# Neural-network predictions for known or invented materials (not simulated directly)

With ML-HSE06 hybrid DFT, we obtain for InAsO₄·H₂O [P-1, no. 2] an electronic permittivity of 2.98.
Calculations on Ge₂S₆Si [Ibam, no. 72] with ML-HSE06 hybrid DFT yield an electronic permittivity of 4.91.
Calculations on NiPO4 [C2/c] with ML-r2SCAN meta-GGA yield an electronic permittivity of 4.88.
With ML-r2SCAN meta-GGA, we obtain for BaCd₂Se₅Zn₂ [P-4m2, no. 115] an electronic permittivity of 6.31.